Estimates, from a fitted model

ML-estimated polycrystalline bulk modulus [GPa]
Y7Ni3: 52
K3Tb5: 13.8
Al4Ge0.75Si0.25C4: 169
NaInCr4O8: 179
Ta2CSn: 205
Li2MnPd: 55
indium selenobromide (InSeBr): 19.9
C2/c Fe0.4Cr0.6H2SO5: 42.4